* tetragonal BeB2O4 (I-42d), Be-on-B antisite defect (BeB): ML-DD-RSH-CAM (remark: further charges may be stable) ε(0/-) − E_v 2.66 eV
* orthorhombic Na3Ca2TaO6 (Fddd), O-site vacancy (VO): ML-DFT-HSE06 (remark: further charges may be stable) ε(0/-) − E_v 5.53 eV
* Rh (I4/mmm), dilute Mn solute: ML-DFT-r2SCAN solution energy relative to the elemental solute -0.85 eV
* monoclinic CaZnSi2O6 (C2/c), Zn-on-Ca antisite defect (ZnCa), in the growth that favours it most: ML-r2SCAN with HSE06 band edges (remark: further charges may be stable) energy of defect formation with the Fermi level at the gap centre 0.49 eV
* Y0.48Zr0.45La0.07O1.725 glass: ML-r2SCAN with HSE06's shift (remark: a learned potential made the glass; this method failed a lab check) predicted Tauc band gap 5.25 eV
* cubic GeP4Se8 (F-43m), P–Ge antisite pair, charge: 0: ML-r2SCAN+rVV10 site-exchange energy for two neighboring atoms 0.61 eV
* Sc0.4Ta0.24Al0.19W0.17 glass: ML-DFT-r2SCAN (remark: a learned potential made the glass) formation energy per atom (E_form) 0.05 eV/atom
* HfLuOxNy glass (Hf:Lu = 67:33, O:N = 74:26): ML-r2SCAN+rVV10 (remark: a learned potential made the glass) tensile modulus 145 GPa